# Learned estimates of DFT results for known or invented materials

ML-r2SCAN+rVV10 gives GeO<sub>2</sub>(0001) (quartz type) covered by In(101) (remark: this method failed a lab check) a work of separation of 0.3 J/m².
ML-DFT (r2SCAN) gives non-crystalline Mg21Si20.1O54.2N4.7 (remark: a learned potential made the glass) an estimated gap with tail states of 3.7 eV.
ML-hybrid DFT (HSE06) gives GeKTe in P-3m1 an estimated band gap of 0.2 eV.
ML-r2SCAN+rVV10 gives amorphous Ta51Bi24Pb15Ti10 oxide (remark: a learned potential made the glass) a density of 7.8 g/cm³.
ML-r2SCANh gives Ca<sub>3</sub>V<sub>2</sub>H<sub>4</sub>Si<sub>2</sub>O<sub>8</sub> in I-42d an electronic permittivity of 3.5.
ML-DFT (r2SCAN) gives CuCo<sub>2</sub>Cr<sub>6</sub>Se<sub>12</sub> in Immm a plasma frequency of 1.5 eV.
ML-r2SCAN with HSE06's shift gives a-HfO<sub>2</sub>-Sc<sub>2</sub>O<sub>3</sub>-Lu<sub>2</sub>O<sub>3</sub> (molar ratio 63.9:29.9:6.1) (remark: a learned potential made the glass; this method failed a lab check) an estimated Tauc gap of 5.4 eV.
ML-r2SCAN+rVV10 gives a monoclinic CuAl(11-2)/orthorhombic Sb<sub>2</sub>S<sub>3</sub>(100) junction (remark: this method failed a lab check) a work of separation of 1.0 J/m².
ML-r2SCAN+rVV10 predicts that a-Ga<sub>35</sub>Se<sub>27</sub>Si<sub>21</sub>As<sub>17</sub> (remark: a learned potential made the glass) has a Young's modulus of 58 GPa.
ML-r2SCAN+rVV10 with HSE06 band edges gives hexagonal Cd(10-10)/hexagonal YCuO<sub>2</sub>(11-20) (remark: this method failed a lab check) an electron barrier of 1.9 eV.
ML-DFT (r2SCAN) predicts that α-Ga<sub>2</sub>O<sub>3</sub>(11-20) contacted by Re has an interface energy of 1.2 J/m².
ML-r2SCAN+rVV10 gives an orthorhombic Cu<sub>3</sub>Sn(001)/cubic CoAl(110) junction (remark: this method failed a lab check) a work of separation of 2.8 J/m².
ML-DFT (r2SCAN) predicts that ThW<sub>2</sub>Si<sub>2</sub>C in P4/mmm has a bulk modulus of 211 GPa.
ML-HSE06 with spin–orbit coupling predicts that the junction between Al<sub>0.25</sub>In<sub>0.75</sub>P and AlAs, (001) orientation, at the in-plane lattice constant of ZnTe (remark: this method failed a lab check) has an electron barrier from the first layer into the second of 0.1 eV.
ML-DFT (r2SCAN) gives Ni<sub>46</sub>Fe<sub>39</sub>B<sub>12</sub>Nb<sub>3</sub> amorphous alloy (remark: a learned potential made the glass) a density of 8.1 g/cm³.
ML-DFT (r2SCAN) predicts that CuZn<sub>4</sub> in P-3 has a shear modulus of 42 GPa.
ML-r2SCAN+rVV10 with HSE06 band edges predicts that the HfN(100)/ML PbI<sub>2</sub> contact (remark: this method failed a lab check) has an electron barrier of 0.5 eV.
ML-DFT (r2SCAN) gives the Pr<sub>2</sub>Ni<sub>3</sub>Si<sub>5</sub>(010) surface in Ibam a work function of 3.9 eV.
ML-hybrid DFT (HSE06) predicts that the indium oxyfluoride(001) surface in P2<sub>1</sub>/c (from the bulk band edges) has an ionization potential of 8.9 eV.
ML-DFT (r2SCAN) gives ScMoB<sub>4</sub> in Pbam an energy of formation of -0.7 eV per atom.
ML-r2SCAN+rVV10 predicts that a-ZrO<sub>2</sub>-La<sub>2</sub>O<sub>3</sub>-HfO<sub>2</sub> (molar ratio 49.4:20.5:30.1) (remark: a learned potential made the glass) has a Young's modulus of 114 GPa.
ML-hybrid DFT (HSE06) gives Li<sub>2</sub>Ta<sub>4</sub>Nb<sub>11</sub>Cu<sub>13</sub>O<sub>39</sub> in I4/mmm an estimated band gap of 0.0 eV.
ML-r2SCAN+rVV10 predicts that Er<sub>2</sub>Cd<sub>4</sub>H<sub>2</sub>Se<sub>3</sub>S<sub>3</sub> in P-43m (at 300 K) has an isotopically pure lattice thermal conductivity of 2.4 W/(m K).
ML-DFT (r2SCAN) gives RbDyW<sub>2</sub>O<sub>8</sub> in I-4 a bulk modulus of 85 GPa.